Estimated by a model fitted to DFT

wurtzite ZnO, Al on Zn's site next to Nb on Zn's site; ML-HSE06 (remark: shallow levels aren't counted); +4/+3 ionization level above the VBM: 1.16 eV
silicon, N on Si's site next to interstitial Mn; surrogate HSE06; neutral-state association energy: 2.29 eV